Crystal & Functional & Energy per unit interface area [J/m^2] \\
\hline
ScNi2Ga on β-Ga2O3(010) & ML-r2SCAN meta-GGA & -0.4 \\